Surrogate-model predictions

Task: estimate the ML-predicted r2SCAN+rVV10 result for Fe3Si(100) [Fm-3m] covered by TbTe(100) [Fm-3m].
Answer: ideal work of separation 2.05 J m-2

Q: What does ML-predicted r2SCAN+rVV10 give for La(001) on TaB(111) (CrB structure) (remark: this method has passed no lab check, and failed one on pairs that react)?
A: The ideal work of separation is 2.97 J m-2.

Task: estimate the ML-predicted r2SCAN+rVV10 result for BiOCl(001) [P4/nmm] covered by Ba3Nb2O8(01-12) [R-3m].
Answer: ideal work of separation 0.35 J m-2

Q: What does ML-predicted r2SCAN+rVV10 give for LaGaO3(100) [Pnma] covered by Nb(110) [Im-3m] (remark: this method failed a lab check: work of separation)?
A: The ideal work of separation is 2.8 J m-2.

Task: estimate the ML-predicted r2SCAN+rVV10 result for Nb5B6(010) [Cmmm] covered by Al(111) [Fm-3m].
Answer: ideal work of separation 3.71 J m-2

Task: estimate the ML-predicted r2SCAN+rVV10 result for P21212 Pd7Se4(010) on Pnnm CuSe2(010).
Answer: ideal work of separation 1.33 J m-2

Task: estimate the ML-predicted r2SCAN+rVV10 result for Fm-3m TiC(100) on Fm-3m SrS(100) (remark: this method failed a lab check: work of separation).
Answer: ideal work of separation 0.68 J m-2

Q: What does ML-predicted r2SCAN+rVV10 give for LaNi2(100) [Fd-3m] covered by Ti2AlN(0001) [P6_3/mmc]?
A: The ideal work of separation is 3.65 J m-2.

Q: What does ML-predicted r2SCAN+rVV10 give for AlAs(100) [F-43m] covered by Cu2CdSnS4(001) [I-42m]?
A: The ideal work of separation is 1.07 J m-2.

Task: estimate the ML-predicted r2SCAN+rVV10 result for LaAlO3(01-12) [R-3c] covered by PtSb(10-10) [P6_3/mmc] (remark: this method failed a lab check: work of separation).
Answer: ideal work of separation 1.02 J m-2

Q: What does ML-predicted r2SCAN+rVV10 give for Fm-3m Al(100) on I41md NbP(001)?
A: The ideal work of separation is 3.6 J m-2.

Q: What does ML-predicted r2SCAN+rVV10 give for NdTe(100) [Fm-3m] covered by Cu(100) [Fm-3m]?
A: The ideal work of separation is 1.62 J m-2.

Task: estimate the ML-predicted r2SCAN+rVV10 result for the Ga2O3(11−20) (corundum structure)/W(110) interface (remark: this method failed a lab check: a work of adhesion's change between two substrates).
Answer: ideal work of separation 2.59 J m-2

Task: estimate the ML-predicted r2SCAN+rVV10 result for Ti2AlN(0001) [P6_3/mmc] covered by Nb5N6(0001) [P6_3/mcm].
Answer: ideal work of separation 2.36 J m-2

Q: What does ML-predicted r2SCAN+rVV10 give for WSe2(0001) [P6_3/mmc] covered by RuAl(110) [Pm-3m] (remark: this method failed a lab check: work of separation)?
A: The ideal work of separation is 1.04 J m-2.

Q: What does ML-predicted r2SCAN+rVV10 give for BaPd(010) [Cmcm] covered by MoC(10-10) [P-6m2]?
A: The ideal work of separation is 1.78 J m-2.